Surrogate-model predictions

Task: estimate the ML-estimated r²SCAN+rVV10 result for Sb (0001) in contact with BaSO4 (100) (baryte structure) (remark: this method failed a lab check: a work of adhesion's change between two substrates).
Answer: work of separation 0.3 J/m2

Q: What does ML-estimated r²SCAN+rVV10 give for Ti5Al2C3 (0001) [R-3m]/MgAu (110) [Pm-3m]?
A: The work of separation is 3.2 J/m2.